Machine-learning estimates, not calculations

* tetragonal Ta2Se(001) on top of tetragonal CuAu(001): surrogate r²SCAN+rVV10 work per unit area to separate the interface into two free surfaces 1.38 J/m^2
* Pd(111)/B-ended aluminium diboride-structured TaB2(0001) interface: surrogate r²SCAN+rVV10 (remark: this method has passed no lab check, and failed one on pairs that react) reversible work per unit area to separate the interface into two free surfaces 3.92 J/m^2
* rutile RuO2(100) on top of cubic YPt3(100): surrogate r²SCAN+rVV10 work per unit area to separate the interface into two free surfaces 2.62 J/m^2
* orthorhombic K2Se3(100) on top of post-perovskite CaPtO3(110): surrogate r²SCAN+rVV10 work per unit area to separate the interface into two free surfaces 1.23 J/m^2
* P6/mmm YGa2(0001) on Pnma SrGd2O4(001): surrogate r²SCAN+rVV10 (remark: this method failed a lab check: work of separation) work per unit area to separate the interface into two free surfaces 1.86 J/m^2
* tetragonal CoPt(100) on top of tetragonal Pd4S(001): surrogate r²SCAN+rVV10 work per unit area to separate the interface into two free surfaces 3.92 J/m^2
* Pnma SrRuO3(100) on Pnma GdScO3(001): surrogate r²SCAN+rVV10 (remark: this method failed a lab check: work of separation) work per unit area to separate the interface into two free surfaces 3.73 J/m^2
* hexagonal AlB2(0001) on top of fcc Pb(100): surrogate r²SCAN+rVV10 work per unit area to separate the interface into two free surfaces 1.05 J/m^2
* orthorhombic FeB(001) on top of tetragonal RbAlF4(100): surrogate r²SCAN+rVV10 (remark: this method failed a lab check: work of separation) work per unit area to separate the interface into two free surfaces 0.44 J/m^2
* fcc Ac(111) on top of rhombohedral AlF3(01-12): surrogate r²SCAN+rVV10 (remark: this method failed a lab check: work of separation) work per unit area to separate the interface into two free surfaces 1.01 J/m^2
* B2 TbMg(111) on top of δ-NbN(100): surrogate r²SCAN+rVV10 work per unit area to separate the interface into two free surfaces 2.11 J/m^2
* cubic VH2(111) on top of cubic Nb3Sn(110): surrogate r²SCAN+rVV10 work per unit area to separate the interface into two free surfaces 3.62 J/m^2
* monoclinic HfS3(001) on top of tetragonal Ba2HfS4(001): surrogate r²SCAN+rVV10 work per unit area to separate the interface into two free surfaces 0.34 J/m^2
* TaN(10-10) [P-6m2] on top of monoclinic Nb2O5(100): surrogate r²SCAN+rVV10 (remark: this method failed a lab check: work of separation) work per unit area to separate the interface into two free surfaces 1.33 J/m^2
* P-6m2 TaN(11-20) on R-3m CuInO2(01-12): surrogate r²SCAN+rVV10 (remark: this method failed a lab check: work of separation) work per unit area to separate the interface into two free surfaces 2.1 J/m^2
* zircon-type HfSiO4(100) on top of trigonal La2O3(0001): surrogate r²SCAN+rVV10 work per unit area to separate the interface into two free surfaces 2.04 J/m^2
* zircon-type TbVO4(100) on top of orthorhombic CaSO4(001): surrogate r²SCAN+rVV10 work per unit area to separate the interface into two free surfaces 0.89 J/m^2
* Pm-3m ScPt(110) on P63/mmc Re(0001): surrogate r²SCAN+rVV10 work per unit area to separate the interface into two free surfaces 3.61 J/m^2
* tetragonal Sn(101) on top of cubic Ge(110): surrogate r²SCAN+rVV10 (remark: this method failed a lab check: work of separation) work per unit area to separate the interface into two free surfaces 1.47 J/m^2
* hexagonal MgB2(10-11) on top of bcc W(111): surrogate r²SCAN+rVV10 work per unit area to separate the interface into two free surfaces 3.54 J/m^2
* hexagonal CdS(10-10) on top of SiO2(100) [P41212]: surrogate r²SCAN+rVV10 work per unit area to separate the interface into two free surfaces 1.75 J/m^2
* fcc Pt(111) on top of orthorhombic Si2N2O(100): surrogate r²SCAN+rVV10 (remark: this method failed a lab check: work of separation) work per unit area to separate the interface into two free surfaces 2.38 J/m^2
* trigonal CdAs2O6(10-10) on top of cubic C(100): surrogate r²SCAN+rVV10 work per unit area to separate the interface into two free surfaces 2.95 J/m^2
* CsCl-type NdHg(111) on top of cubic HfRu(111): surrogate r²SCAN+rVV10 work per unit area to separate the interface into two free surfaces 3.3 J/m^2
* Ni(111)/wolframite-structured MgWO4(−111) interface: surrogate r²SCAN+rVV10 (remark: this method failed a lab check: a work of adhesion's change between two substrates) reversible work per unit area to separate the interface into two free surfaces 1.1 J/m^2
* Y(0001) on LaOCl(001) (matlockite structure): surrogate r²SCAN+rVV10 (remark: this method failed a lab check: a work of adhesion's change between two substrates) reversible work per unit area to separate the interface into two free surfaces 0.76 J/m^2
* AlB2-type ThNi2(0001) on top of monoclinic Y2SiO5(10-1): surrogate r²SCAN+rVV10 (remark: this method failed a lab check: work of separation) work per unit area to separate the interface into two free surfaces 1.14 J/m^2
* I4/mmm TiAl3(001) on Fm-3m CaO(100): surrogate r²SCAN+rVV10 (remark: this method failed a lab check: work of separation) work per unit area to separate the interface into two free surfaces 0.82 J/m^2
* hexagonal Zr(0001) on top of hexagonal Nb2AlC(0001): surrogate r²SCAN+rVV10 work per unit area to separate the interface into two free surfaces 4.8 J/m^2
* bcc Na(110) on top of orthorhombic LaYO3(100): surrogate r²SCAN+rVV10 (remark: this method failed a lab check: work of separation) work per unit area to separate the interface into two free surfaces 0.65 J/m^2
* P3121 Te(10-10) on I4/mmm SnF4(001): surrogate r²SCAN+rVV10 work per unit area to separate the interface into two free surfaces 0.23 J/m^2
* monoclinic Co2Al9(101) on top of cuprite Cu2O(111): surrogate r²SCAN+rVV10 (remark: this method failed a lab check: work of separation) work per unit area to separate the interface into two free surfaces 2.31 J/m^2